tin disulfide (0001)/indium antimonide (110)
functional: ML-r2SCAN+rVV10 with HSE06 band edges
valence band discontinuity ΔE_v (positive if higher in SnS₂): -2.09 eV

copper(I) chloride (110)/hafnium germanate (112)
functional: ML-r2SCAN+rVV10 with HSE06 band edges
valence band discontinuity ΔE_v (positive if higher in CuCl): 2.86 eV

tin telluride (100)/gallium germanium telluride (0001)
functional: ML-r2SCAN+rVV10 with HSE06 band edges
valence band discontinuity ΔE_v (positive if higher in SnTe): 0.56 eV

silicon(100)/bismuth trifluoride (010)
functional: ML-r2SCAN+rVV10 with HSE06 band edges
valence band discontinuity ΔE_v (positive if higher in Si): 4.16 eV

cesium sulfide (001)/Cu₂HgSiTe₄(001)
functional: ML-r2SCAN+rVV10 with HSE06 band edges
valence band discontinuity ΔE_v (positive if higher in Cs₂S): -0.58 eV

cadmium telluride (110)/copper indium sulfide (101)
functional: ML-r2SCAN+rVV10 with HSE06 band edges
valence band discontinuity ΔE_v (positive if higher in CdTe): 0.02 eV

lanthanum oxyselenide (011̄1)/dicalcium aluminate (010)
functional: ML-r2SCAN+rVV10 with HSE06 band edges
valence band discontinuity ΔE_v (positive if higher in La₂O₂Se): 1.49 eV

Bi₂Al₄O₉(010)/boron carbide (010)
functional: ML-r2SCAN+rVV10 with HSE06 band edges
valence band discontinuity ΔE_v (positive if higher in Bi₂Al₄O₉): -1.57 eV

silver chloride (100)/boron arsenate (100), lattice match 2
functional: ML-r2SCAN+rVV10 with HSE06 band edges
valence band discontinuity ΔE_v (positive if higher in AgCl): 5.35 eV

Ba₂NF(101̄4)/SrBi₂O₄(100)
functional: ML-r2SCAN+rVV10 with HSE06 band edges
valence band discontinuity ΔE_v (positive if higher in Ba₂NF): 2.02 eV

tetragonal hafnium oxide (001)/Cu₂CdSiTe₄(110)
functional: ML-r2SCAN+rVV10 with HSE06 band edges
valence band discontinuity ΔE_v (positive if higher in HfO₂): -3.86 eV

hexagonal molybdenum disulfide (0001)/magnesium sulfide (100), lattice match 2
functional: ML-r2SCAN+rVV10 with HSE06 band edges
valence band discontinuity ΔE_v (positive if higher in MoS₂): 0.30 eV

beryllium sulfide (110)/bismuth diselenide (100)
functional: ML-r2SCAN+rVV10 with HSE06 band edges
valence band discontinuity ΔE_v (positive if higher in BeS): -1.24 eV

I-42d ZnSnAs2(101) on Fm-3m Li2Se(111)
functional: ML-r2SCAN+rVV10 with HSE06 band edges
valence band discontinuity ΔE_v (positive if higher in ZnSnAs₂): 0.98 eV

I41/amd CaCrO4(100) on I4/mmm Ba2ZnN2(110), fit 3
functional: ML-r2SCAN+rVV10 with HSE06 band edges
valence band discontinuity ΔE_v (positive if higher in CaCrO₄): -3.19 eV

F-43m GaSb(110) on P21/c SrNb2O6(010)
functional: ML-r2SCAN+rVV10 with HSE06 band edges
valence band discontinuity ΔE_v (positive if higher in GaSb): 3.87 eV

strontium fluoride (111)/zirconium dichloride (0001)
functional: ML-r2SCAN+rVV10 with HSE06 band edges
valence band discontinuity ΔE_v (positive if higher in SrF₂): -4.89 eV

barium sulfide (100)/Ba₂BiSbO₆(011̄2)
functional: ML-r2SCAN+rVV10 with HSE06 band edges
valence band discontinuity ΔE_v (positive if higher in BaS): -0.07 eV

zirconium germanate (001)/lanthanum scandate (100)
functional: ML-r2SCAN+rVV10 with HSE06 band edges
valence band discontinuity ΔE_v (positive if higher in ZrGeO₄): -0.62 eV

Cmcm BaCu4S3(010) on Fd-3m Si(110)
functional: ML-r2SCAN+rVV10 with HSE06 band edges
valence band discontinuity ΔE_v (positive if higher in BaCu₄S₃): -0.08 eV

KErS₂(101̄4)/copper gallium sulfide (101)
functional: ML-r2SCAN+rVV10 with HSE06 band edges
remark: 4f levels left out
valence band discontinuity ΔE_v (positive if higher in KErS₂): -0.65 eV

disilicon dinitride oxide (110)/sodium lutetium sulfide (101̄4)
functional: ML-r2SCAN+rVV10 with HSE06 band edges
valence band discontinuity ΔE_v (positive if higher in Si₂N₂O): -0.84 eV

RbTbS₂(101̄4)/copper(I) sulfide (102)
functional: ML-r2SCAN+rVV10 with HSE06 band edges
remark: 4f levels left out
valence band discontinuity ΔE_v (positive if higher in RbTbS₂): -0.93 eV

R-3m Ba3V2O8(01-12) on P-3m1 SrZn2As2(10-11)
functional: ML-r2SCAN+rVV10 with HSE06 band edges
valence band discontinuity ΔE_v (positive if higher in Ba₃V₂O₈): -4.33 eV